Machine-learning estimates, not calculations

estimated r2SCAN+rVV10 predicts that the cubic YSb(100)/rhombohedral Ni₃Se₂(10-11) interface has a work of separation of 1.34 J/m². estimated r2SCAN+rVV10 predicts that the tetragonal Zr₅Te₄(110)/cubic ScPd₃(100) interface has a work of separation of 2 J/m².